Rough figures, taken from calculations and perturbed at random.

As for a defect pair of interstitial hydrogen and a sulfur-on-carbon substitution in 4H-SiC (P6_3mc, #186), the E_bind (neutral pair from neutral constituents, isolated defects minus complex) with approximate HSE06 hybrid DFT comes out at 2.42 eV.
According to approximate HSE06+SOC, the valence-band edge of In0.125Ga0.875As0.375Sb0.625 above that of GaSb for In0.125Ga0.875As0.375Sb0.625/GaSb (substrate: InAs(001)) equals -0.14 eV.
Density functional theory with approximate HSE06 hybrid DFT puts the charge-state transition level (1-/3-) referenced to the VBM for a defect pair of interstitial hydrogen and a magnesium-on-hafnium substitution in monoclinic ordered Hf0.5Zr0.5O2 (Pc, #7, ordered mixed crystal) at about 4.28 eV.
Approximate r2SCAN meta-GGA energy on the substitutional site in the interior of Ge relative to the main interface site for the Si0.5Ge0.5/Ge(001) heterojunction with an interfacial Ge or Si atom replaced by Sb (at a coverage of 1.55 × 10¹⁴ atoms cm⁻²) (remark: the alloy is an ordered stand-in): about 0.1 eV.
The approximate r2SCAN meta-GGA value of the E_bind (Sr_Hf^0 + Sr_Hf^0 → (Sr_Hf-Sr_Hf)^0, isolated defects minus complex) for a defect pair of a strontium-on-hafnium substitution and a strontium-on-hafnium substitution in monoclinic ordered Hf0.5Zr0.5O2 (Pc, #7, ordered mixed crystal) (remark: the host may rearrange around Sr_Hf–Sr_Hf(0)) is 0.53 eV.
For a defect pair of a chlorine-on-tellurium substitution and a silver-on-cadmium substitution in CdTe, the E_bind (neutral pair from neutral constituents, isolated defects minus complex) expected from approximate HSE06 hybrid DFT is 2.05 eV.
Going by approximate HSE06 hybrid DFT, the E_bind (Fermi energy at the valence band edge, isolated defects minus complex) for F on O's site next to Li on Mg's site in MgO (Fm-3m) should be 0.3 eV.
Method: approximate r²SCAN+rVV10 with HSE06 band edges; property: valence-band edge of SnS above that of CH; structure: a CH/SnS van der Waals heterostructure (remark: this method failed a lab check: barrier for holes); value: about 1.0 eV.
